Task: estimate the ML-r²SCAN+rVV10 result for Sr2AlInCu2Te4S2 (P21).
Answer: E_form -1.04 eV/atom

Task: estimate the ML-HSE06 with spin–orbit coupling result for Al0.8125Ga0.1875As/Al0.375Ga0.625As0.9375Sb0.0625 on GaAs(001) (remark: this method failed a lab check).
Answer: valence band offset (Al₀.₈₁₂₅Ga₀.₁₈₇₅As relative to Al₀.₃₇₅Ga₀.₆₂₅As₀.₉₃₇₅Sb₀.₀₆₂₅) -0.40 eV

Task: estimate the ML-r2SCAN result for rhombohedral AgLaSeTe (R-3m, #166).
Answer: optical dielectric constant 8.1

Q: What does ML-LDA give for tetragonal Cr₂V₂W₃Zn (P4/mmm, #123)?
A: The rigidity modulus is 104 GPa.